Machine-learning estimates, not calculations

Within ML-estimated HSE06, a Cr–In defect pair (Cr_i–In_Hf) in monoclinic hafnium oxide [P2_1/c, #14] (remark: shallow levels aren't counted) is found to have a transition level above valence band (-2/-3) of 5.49 eV. Within surrogate HSE06, vanadium (V, which isn't a vacancy) on Si's site next to interstitial Cu in 4H-SiC [P63mc] is found to have a binding energy (positive if they attract) (between neutral defects) of 2.05 eV. Within surrogate HSE06, Y on Ga's site next to interstitial vanadium (V, which isn't a vacancy) in wurtzite GaN [P63mc] is found to have a binding energy (positive if they attract) (between neutral defects) of 0.39 eV. A Ta–Ga defect pair (Ta_Al–Ga_Al) in α-alumina [R-3c, #167] was studied in estimated HSE06 (remark: shallow levels aren't counted), where its transition level below conduction band (+2/+1) equals 3.45 eV.